At the ML-r2SCAN meta-GGA level, orthorhombic intermetallic Ba3Y3Cu2Ir (Pnnm, No. 58) shows a compression modulus of 24.9 GPa.

At the ML-r2SCAN meta-GGA level, triclinic V5Fe30Si2Ge3 (0 1 0) (P-1, No. 2) shows a surface energy of 2.28 J m-2.

At the ML-r2SCAN meta-GGA level, amorphous Zr96Mo4 oxynitride with 22% N (remark: a learned potential made the glass) shows a static k value of 26.9.

At the ML-r2SCAN meta-GGA level, the interface between AuZn and 6H-SiC(0001) shows an energy per unit interface area of 1.63 J m-2.

According to ML-r2SCAN on a learned potential's paths, strontium vacancy (V_Sr) diffusion in cubic strontium aluminate (SrAl2O4) (Fd-3m, No. 227) (ion charge: 2, path: the easiest) has a barrier height for migration of 0.82 eV.

According to ML-HSE06 + SOC, In0.4375Al0.25Ga0.3125P/In0.1875Al0.5Ga0.3125As0.375P0.625 on GaAs(001) (remark: this method failed a lab check) has a valence band lineup (first layer measured from the second layer) of -0.10 eV.

According to ML-r2SCAN meta-GGA, tetragonal intermetallic ScPd4 (0 0 1) (I4/m, No. 87) has a vacuum work function of 4.60 eV.

At the ML-r2SCAN meta-GGA level, rhombohedral Co5Be3GeSi (10-14) (R3m, No. 160) shows a vacuum work function of 4.56 eV.

According to ML-HSE06 hybrid DFT, tetragonal lithium cadmium indium sulfide LiCd2InS4 (1 0 1) (I-42m, No. 121) (from the bulk band edges) has an ionisation energy of 6.80 eV.

At the ML-r2SCAN with HSE06's shift level, non-crystalline Zr29S32Ga39 (remark: a learned potential made the glass; this method failed a lab check) shows a predicted Tauc gap of 2.17 eV.

According to ML-r2SCAN meta-GGA, Y11Mn3Al3In33Cu (P-31m) has an unscreened plasma frequency of 2.92 eV.

According to ML-r2SCAN+rVV10, orthorhombic cesium potassium phosphide CsKP3 (Fmmm, No. 69) has an average electron effective mass of 0.65 m0.